Estimated by a model fitted to DFT

ML-predicted hybrid DFT (HSE06) gives the Mn–In complex (Mnᵢ–In_Hf) in monoclinic HfO₂ a pairing energy for In_Hf[1−] + Mnᵢ[5+] → (In_Hf–Mnᵢ)[4+] (energy released on pairing) of 1.62 eV.
surrogate hybrid DFT (HSE06) predicts that the B–As complex (B_Si–As_O) in low quartz (SiO₂) has a pairing energy for As_O[1+] + B_Si[1−] → (As_O–B_Si)[0] (energy released on pairing) of 3.09 eV.